Estimated by a model fitted to DFT

## wurtzite AlN in P63mc, Si on N's site next to interstitial N
estimated DFT-HSE06 results
Eb for (Si_{N}-N_{i})^{2+} formed from Si_{N}^{+} + N_{i}^{+} (> 0 is attractive): 3 eV